Values estimated by a neural network for known or invented materials (not simulated directly)

Task: estimate the ML-r2SCAN meta-GGA result for cesium uranium oxide (Cs2UO4) [Pbam].
Answer: high-frequency dielectric constant ε∞ 3.62

Task: estimate the ML-r2SCAN+rVV10 result for an I4/mcm SrS2 (100)/I4/mmm SrO2 (001) junction (remark: this method failed a lab check).
Answer: work per unit area to separate the interface into two free surfaces 0.57 J/m^2

Q: What does ML-r2SCAN+rVV10 give for C18H18O4 [P-1]?
A: The estimated bandgap is 2.86 eV.

Task: estimate the ML-r2SCAN+rVV10 with HSE06 band edges result for the I-4 Ni3P (110)/P6_3mc BeO (10-10) interface (remark: this method failed a lab check).
Answer: electron injection barrier 5.24 eV

Q: What does ML-r2SCAN meta-GGA give for Sb6O [P-3m1]?
A: The G is 17.5 GPa.

Task: estimate the ML-r2SCAN meta-GGA result for scandium nickel carbide (ScNi3C) [Pm-3m].
Answer: G 54 GPa

Q: What does ML-r2SCAN+rVV10 give for amorphous Hf54Zr27Si19 oxide (remark: a learned potential made the glass)?
A: The elastic modulus is 127 GPa.

Q: What does ML-r2SCAN+rVV10 give for P4/nmm BiOBr(001) on Fd-3m ZnAl2O4(100) (remark: this method failed a lab check)?
A: The work per unit area to separate the interface into two free surfaces is 0.73 J/m^2.

Q: What does ML-r2SCAN+rVV10 give for La12Ni2As9Se6 [P4/mmm] (remark: without LO-TO splitting)?
A: The top zone-centre optical mode is 225 cm^-1.

Task: estimate the ML-r2SCAN meta-GGA result for Mn in dilute solid solution in Ta [Pm-3n].
Answer: solution energy E_sol (elemental solute reference) 0.14 eV

Q: What does an ML model of the study of adsorption in HSE06+D4 (starting from r2SCAN's structures) give for the (001) surface of strontium iridium silicide (Sr2IrSi) [Amm2]?
A: The F* adsorption energy ΔE_ads (hybrid DFT, HSE06+D4) is -2.67 eV.

Task: estimate the ML-r2SCAN meta-GGA result for the (001) surface of Fe-Co-Ni compound FeCo5Ni2 [I4/mmm].
Answer: work function 4.51 eV